# Properties predicted by machine learning

Formula & Space group & Case & Method & Remark & Result \\
\hline
PdBi$_{2}$/monolayer BiOI contact & - & - & ML-r²SCAN+rVV10 with HSE06 band edges & this method failed a lab check & electron barrier -0.48 eV \\
a-Y$_{0.5}$Ga$_{0.5}$O$_{0.91}$N$_{0.39}$/In$_{2}$AsP stack & - & - & ML-r²SCAN with hybrid band edges & a learned potential made the glass; this method failed a lab check & electron barrier 1.86 eV \\
(170) TiMg$_{3}$O$_{5}$ surface & Cmcm & - & ML-r²SCAN+rVV10 & - & ionization energy 5.75 eV \\
Ac4Be4NbSiN9 & P2/m & - & ML-r2SCAN meta-GGA & - & formation energy -1.29 eV per atom \\
amorphous Hf51Zr20Sc16La13 oxide & - & - & ML-r²SCAN with HSE06's shift & a learned potential made the glass; this method failed a lab check & predicted Tauc gap 5.35 eV \\
Si$_{0.53}$La$_{0.26}$Al$_{0.21}$O$_{0.706}$N$_{0.706}$ glass & - & - & ML-r2SCAN meta-GGA & a learned potential made the glass & static dielectric constant 13.3 \\
AuAgO$_{4}$F$_{2}$ & C222$_{1}$ & - & ML-r²SCAN+rVV10 & without LO-TO splitting & highest zone-center phonon 1172 cm⁻¹ \\
InAs/In$_{x}$Al$_{1-x}$As (x = 0.6875), strained to InP (001) & - & - & ML-HSE06 + spin-orbit coupling & this method failed a lab check & hole barrier from the first layer into the second 0.25 eV \\
BiGaO3 & Pm & - & ML-r²SCAN+rVV10 & - & shear modulus 46.6 GPa \\
SnNiCu$_{2}$O$_{4}$ & P2/m & - & ML-r2SCAN meta-GGA & - & formation energy -1.18 eV per atom \\
OsBi$_{3}$V$_{3}$TiO$_{16}$ & C2/m & - & ML-r²SCAN+U & without LO-TO splitting & highest zone-center phonon 936 cm⁻¹ \\
Sc2TiPt3 & P4/mmm & (212) surface & ML-DFT (PBEsol) & - & work function 3.68 eV \\
SiWO$_{5}$ & P2$_{1}$/c & - & ML-r²SCAN+rVV10 & - & predicted band gap 2.78 eV \\
Zr$_{3}$Si on a-Al$_{2}$O$_{3}$ & - & - & ML-r2SCAN meta-GGA & a learned potential made the glass & unrelaxed work of separation 2.83 J/m² \\
63.6HfO$_{2}$·15.6Al$_{2}$O$_{3}$·16.2ZrO$_{2}$·4.6SiO$_{2}$ glass & - & - & ML-r²SCAN+rVV10 & a learned potential made the glass & density 7.29 g/cm³ \\
CuK$_{2}$As & Cmcm & - & ML-HSE06 hybrid DFT & - & predicted band gap 1.86 eV \\
75.8SiO$_{2}$·24.2Nb$_{2}$O$_{5}$ glass & - & - & ML-r²SCAN+rVV10 & a learned potential made the glass & Young's modulus 58 GPa \\
Mg3Cu(C2O4)2 & P-1 & - & ML-HSE06 hybrid DFT & - & predicted band gap 3.22 eV \\
film of ScAlN$_{2}$(010) (Pmc2$_{1}$) [wurtzite (10-10)] on BaF$_{2}$(110) (Fm$\bar{3}$m), fit 3 & - & - & ML-r²SCAN+rVV10 with HSE06 band edges & - & valence offset (film less substrate) 5.27 eV \\
RaAl2F8 & C2/m & - & ML-r2SCAN meta-GGA & - & mean lattice thermal conductivity with one isotope of each element at 300 K by the Boltzmann equation in r2SCAN 3.6 W/(m K) \\
(110) CaSi$_{2}$ surface & Fd$\bar{3}$m & - & ML-DFT (PBEsol) & - & work function 3.72 eV \\
GaP/Cd$_{x}$Mg$_{1-x}$S (x = 0.125), strained to MgS (110) & - & - & ML-HSE06 + spin-orbit coupling & this method failed a lab check & hole barrier from the first layer into the second 2.02 eV \\
Si$_{0.56}$Al$_{0.44}$O$_{1.145}$N$_{0.423}$ glass & - & - & an ML model of a learned potential & - & density 2.71 g/cm³ \\
CuTa3S6 & P321 & - & ML-r²SCAN+rVV10 & - & formation energy -1.12 eV per atom \\
Np$_{5}$Rb$_{3}$K$_{2}$C$_{5}$O$_{25}$ & C2/c & - & ML-r2SCAN meta-GGA & without LO-TO splitting & highest zone-center phonon 1501 cm⁻¹ \\
Ga$_{0.79}$Sc$_{0.21}$O$_{0.863}$N$_{0.425}$ glass & - & - & ML-r2SCAN meta-GGA & a learned potential made the glass & predicted gap with tail states 2.54 eV \\
film of NaCl(100) (Fm$\bar{3}$m) on Sr$_{4}$P$_{2}$O(001) (I4/mmm) & - & - & ML-r²SCAN+rVV10 with HSE06 band edges & - & valence offset (film less substrate) -3.87 eV \\
AlSbTe$_{2}$Se & Pbcm & - & ML-r²SCAN+rVV10 & - & electron effective mass 0.35 electron masses \\
bilayer CaCl2O4 & - & - & ML-r²SCAN+rVV10 & this method failed a lab check & work of separation 0.309 J/m² \\
MgTeO$_{4}$·H$_{2}$O & C2/c & - & ML-HSE06 hybrid DFT & - & electronic permittivity 2.89 \\
Hg$_{2}$Pd$_{9}$Ca & I4/mmm & - & ML-r2SCAN meta-GGA & - & plasma frequency 3.74 eV \\
Ta$_{3}$B$_{4}$/4H-SiC(0001) contact & - & - & ML-r²SCAN with HSE06 band edges & this method failed a lab check & electron barrier 0.95 eV \\